Machine-learning estimates, not calculations

wurtzite ZnO, interstitial Na atom immediately neighbouring interstitial Cr / ML-predicted HSE06 / pair binding energy (Cr_i(+3) + Na_i(+1) → Cr_i–Na_i(+4)) -1.19 eV
zinc-blende AlAs, I on As's site next to Sc on Al's site / surrogate HSE06 / binding energy (positive if they attract) (I_As(+2) + Sc_Al(0) → I_As–Sc_Al(+2)) 0.23 eV
beta-Ga2O3 (C2/m), 1NN complex of one K atom in an interstitial position with the N_O substitutional defect / ML-predicted HSE06 / binding energy of the complex formed via N_O(+1) + K_i(+1) → N_O–K_i(+2) -0.21 eV
bixbyite In2O3, 1NN complex of substitutional Ga on the In site with substitutional B on the In site / surrogate HSE06 / reaction energy gain for B_In(0) + Ga_In(0) → B_In–Ga_In(0) 0.03 eV